RbBaCl3 (Pm-3m) by ML-HSE06 hybrid DFT → electronic permittivity 2.4
monoclinic ZnHf2O5 (#9) by ML-r2SCAN meta-GGA → electronic permittivity 4.2
MgIn2GeP4 (I-42m) by ML-r2SCAN meta-GGA → electronic permittivity by r2SCAN 9
BaCaSn (Pnma) by ML-r2SCAN meta-GGA → electronic permittivity 14
Ruddlesden–Popper NaPrTiO4 by ML-HSE06, on the structure from r²SCANh → electronic permittivity in HSE06 3.9
monoclinic MgZnGa4Se8 (#13) by ML-HSE06 hybrid DFT → electronic permittivity 6.2
monoclinic Ni2(OH)3I (#12) by ML-HSE06 hybrid DFT → electronic permittivity 3.6
monoclinic CsSbS2 (#9) by ML-r2SCAN meta-GGA → electronic permittivity by r2SCAN 4.6
orthorhombic Ag4Bi2O5 (#52) by ML-r2SCAN meta-GGA → electronic permittivity 6.2
orthorhombic SrAu2SnS4 (#20) by ML-HSE06 hybrid DFT → electronic permittivity 6.4
monoclinic Mg3In2Ni2GeO12 (#4) by ML-HSE06 hybrid DFT → electronic permittivity 5.4
tetragonal Ca2OSe (#129) by ML-r2SCAN meta-GGA → electronic permittivity 4.5
orthorhombic Ca2Ga2O5 (#46) by ML-r2SCAN meta-GGA → electronic permittivity by r2SCAN 3.6
Er2Te4O11 (C2/c) by ML-HSE06 hybrid DFT → electronic permittivity 4.2
tetragonal bismuth oxyfluoride (BiOF) (#82) by ML-r2SCAN meta-GGA → electronic permittivity by r2SCAN 4.2
rhombohedral Tl4Zn7Te6S4 (#160) by ML-r2SCAN meta-GGA → electronic permittivity by r2SCAN 9
orthorhombic Rb2Na3AlF10 (#33) by ML-r2SCAN meta-GGA → electronic permittivity 2.0
orthorhombic CaAg2SnS4 (#23) by ML-r2SCAN meta-GGA → electronic permittivity 6.3
orthorhombic scandium oxyorthosilicate (Sc2SiO5) (#36) by ML-r2SCAN meta-GGA → electronic permittivity by r2SCAN 3.5
RbSbS2 (P-1) by ML-r2SCAN meta-GGA → electronic permittivity by r2SCAN 5.3
CsTiF5 (Imma) by ML-r2SCAN meta-GGA → electronic permittivity by r2SCAN 2.3
triclinic Ho4ScGaFe2O12 (#1) by ML-HSE06, on the structure from r²SCAN+U → electronic permittivity 4.4
RhI2 (P63/m) by ML-r2SCAN meta-GGA → electronic permittivity by r2SCAN 7.9
rhombohedral CaIn2As2O7 (#155) by ML-r²SCAN and HSE06 → electronic permittivity 3.1
triclinic Ba5V3S12F (#2) by ML-r2SCAN meta-GGA → electronic permittivity 5.3
Y2Te2S (C2/m) by ML-HSE06 hybrid DFT → electronic permittivity 7.1
rhombohedral Al3CrIn6F18 (#167) by ML-HSE06 hybrid DFT → electronic permittivity 3.1
cubic SrCa3Te4 (#221) by ML-HSE06 hybrid DFT → electronic permittivity 5.7
monoclinic K2CrO3(SO4) (#14) by ML-r²SCAN and r²SCAN+rVV10 → electronic permittivity 2.5
orthorhombic Ca2PbMoO6 (#47) by ML-PBEsol+U → electronic permittivity 5.3
trigonal LiPdIO6 (#163) by ML-r²SCANh → electronic permittivity 4.7
orthorhombic SbCoO4 (#63) by ML-r²SCAN+U and HSE06 → electronic permittivity 4.8